Surrogate-model predictions

Crystal  Space group  System  Method  Remark  Result
diamond (C)  -  gallium on a lattice site adjacent to a hydrogen interstitial defect  ML-predicted HSE  -  E_b (positive means attraction) for Ga_C⁻¹ + H_i⁺¹ -> (Ga_C–H_i)⁰ 2.49 eV
tetragonal SrTiO3  I4/mcm  Sn on Ti's site next to a vacancy of Ti  surrogate HSE  -  E_b (positive means attraction) for Sn_Ti⁰ + V_Ti⁻⁴ -> (Sn_Ti–V_Ti)⁻⁴ -0.11 eV
beta-Si3N4  -  boron dopant on a silicon site adjacent to a carbon dopant on a nitrogen site  ML-HSE  shallow levels aren't counted  (-1/0) thermodynamic transition level above the valence band edge 2.46 eV
AlN  P63mc  Sb migration by the interstitial mechanism, wurtzite, charge +1  ML-estimated HSE  -  migration barrier 1.22 eV
CuAu-I ordered InGaAs2  P-4m2  La on In's site next to Mn on In's site, an ordered alloy  estimated HSE  -  E_b (positive means attraction) for Fermi level at the conduction band minimum 0.09 eV
rutile GeO2  -  interstitial chromium diffusion, +3 charge state  ML-predicted r²SCAN  -  migration barrier 1.61 eV
ZrSiO4  I41/amd  Al on Si's site next to K on Si's site  ML-estimated HSE  -  E_b (positive means attraction) for neutral defects 1.44 eV
wurtzite ZnO  -  interstitial phosphorus diffusion, +1 charge state  ML-estimated HSE  -  migration barrier 1.29 eV
zinc-blende GaAs  F-43m  Cl on As's site next to Ta on Ga's site  estimated HSE  -  E_b (positive means attraction) for Cl_As⁺¹ + Ta_Ga⁰ -> (Cl_As–Ta_Ga)⁺¹ 0.71 eV
beta-Ga2O3  C2/m  La on Ga's site next to Mg on Ga's site  estimated HSE  shallow levels aren't counted  (0/+1) thermodynamic transition level below the conduction band edge 3.55 eV
HfSiO4  I41/amd  Ar migration by the interstitial mechanism, zircon-type, charge 0  ML-predicted r²SCAN  -  migration barrier 0.18 eV
diamond cubic Si  Fd-3m  P on Si's site next to interstitial Ni  ML-predicted HSE  -  E_b (positive means attraction) for P_Si⁺¹ + Ni_i⁰ -> (P_Si–Ni_i)⁺¹ -0.08 eV
fluorite CeO2  -  aluminum dopant on a cerium site adjacent to an iodine dopant on an oxygen site  ML-estimated HSE  shallow levels aren't counted  (+2/+4) thermodynamic transition level above the valence band edge 0.8 eV
monoclinic HfZrO4  Pc  vacancy on the oxygen sublattice adjacent to a beryllium interstitial defect, long-range-ordered alloy  ML-HSE  shallow levels aren't counted  (0/+2) thermodynamic transition level above the valence band edge 4.45 eV
A-type La2O3  -  iron dopant on a lanthanum site adjacent to a titanium dopant on a lanthanum site  ML-predicted HSE  -  E_b (positive means attraction) for Fe_La⁻¹ + Ti_La⁻¹ -> (Fe_La–Ti_La)⁻² 0.28 eV
monoclinic HfO2  P21/c  magnesium dopant on a hafnium site adjacent to a phosphorus dopant on an oxygen site  ML-predicted HSE  shallow levels aren't counted  (-1/+1) thermodynamic transition level above the valence band edge 3.2 eV